Values estimated by a neural network for known or invented materials (not simulated directly):

PuNa2Rb3F9 [P-3m1, trigonal] was studied in ML-PBEsol+U, where its static dielectric constant ε0 equals 8.
the KTa0.25Sb0.75O3/Ba0.5Pb0.5TiO3 heterojunction, pseudomorphic on SrHfO3(001) was studied in an ML model of a dielectric-dependent hybrid+SOC (remark: this method failed a lab check), where its ΔEv (KTa0.25Sb0.75O3 relative to Ba0.5Pb0.5TiO3) equals -1.0 eV.
Within ML-RPBE, the (010) face of SnNi3Sc3Pu2 [Pmc21, orthorhombic] is found to have a hydrogen adsorption energy calculated with the RPBE functional of -0.7 eV.
The (001) face of TiLi5P3 [C2/c, monoclinic] was studied in ML-r2SCAN, where its valence band maximum below the vacuum level equals 3.9 eV.
Mg6Cr [C2/m] was studied in ML-r2SCAN, where its ΔHf equals 0.1 eV atom⁻¹.
Within an ML model of a dielectric-dependent hybrid+SOC, KTa0.75Nb0.25O3/Na0.5Ag0.5TaO3 on Y0.5Bi0.5Sc0.5Lu0.5O3(001) (remark: this method failed a lab check) is found to have a ΔEc (Na0.5Ag0.5TaO3 relative to KTa0.75Nb0.25O3) of 0.5 eV.
ScMgAgSe3 [P21/m, monoclinic] was studied in ML-r2SCAN, where its bulk modulus equals 56 GPa.
the cubic GaAs(110)/columbite-type CaNb2O6(100) heterojunction was studied in ML-r²SCAN+rVV10 with HSE06 band edges, where its ΔEv (GaAs relative to CaNb2O6) equals 2.3 eV.